Estimates from a network trained on simulations for real and hypothetical materials (not simulated directly)

Tl2WO4 (space group No. 139) was studied in ML-r2SCAN and HSE06, where its high-frequency relative permittivity equals 5.59.